Surrogate-model predictions

Task: estimate the estimated r2SCAN result for diffusion of the N(C)-V(C) complex in 4H-carborundum (q=-3).
Answer: migration barrier 3.66 eV

Q: What does estimated r2SCAN give for Co migration by the interstitial mechanism in GaP (space group F-43m) (zinc-blende, charge +1)?
A: The migration barrier is 0.7 eV.

Q: What does ML-estimated r2SCAN give for diffusion of the C(Ga)-V(Ga) complex in zinc blende gallium monoarsenide (q=-2)?
A: The migration barrier is 3.11 eV.

Task: estimate the ML-r2SCAN result for zirconium hopping between interstitial positions in diamond-cubic carbon (q=+1).
Answer: migration barrier 2.44 eV